ML estimates (not simulated directly):

Crystal  Space group  System  Method  Remark  Result
GaBiO₃  Pnma  antisite Bi on the Ga sublattice (Bi_Ga)  ML-r2SCAN with HSE06 band edges  further charges may be stable  (+/0) donor level above the valence band 1.32 eV
GaPtNb₄  P4/mcc  -  ML-r2SCAN  -  G 96 GPa
junction between Si₀.₁₅₆₂₅Ge₀.₈₄₃₇₅ and Si₀.₂₁₈₇₅Ge₀.₆₈₇₅Sn₀.₀₉₃₇₅ on Si(001)  -  -  ML-HSE06+SOC  this method failed a lab check  hole barrier from the first layer into the second layer -0.16 eV
Na6Pr3In3MoWO16  P1  -  ML-r2SCAN  -  bulk modulus B_0 113 GPa
junction between In₀.₉₃₇₅Ga₀.₀₆₂₅As₀.₅₆₂₅Sb₀.₄₃₇₅ and AlAs on AlAs(001)  -  -  ML-HSE06+SOC  this method failed a lab check  hole barrier from the first layer into the second layer 1.45 eV
AlSmO₃ perovskite (010)  -  -  ML-r2SCAN  4f levels left out  IP 5.41 eV
Al₂S₃  R-3c  interstitial S (Sᵢ) diffusion, path: the easiest  ML-HSE06 on a learned potential's paths  -  migration energy 0.44 eV
Al0.5Ga0.5As0.625Sb0.375/InAs0.8125P0.1875 on GaAs(001)  -  -  ML-HSE06+SOC  this method failed a lab check  electron barrier from the first layer into the second layer -0.85 eV
Al₂Ba₄AgB₈O₁₈Cl₃  P4₂nm  -  ML-r2SCAN  -  hole effective mass m_h* 4.0 m_0
PtHfO4  P2/c  -  ML-HSE06  -  estimated bandgap energy 2.99 eV
Nb₁₁Zn₄Si₄B₁₂Au  R-3  -  ML-r2SCAN+rVV10  -  estimated bandgap energy 0.00 eV
Ba7Li7Y7Tm2O25  P-1  -  ML-r2SCAN  -  hole effective mass m_h* 3.18 m_0